At the ML-PBEsol level, MgC (Fm-3m) shows a bulk modulus B$_0$ of 112 GPa.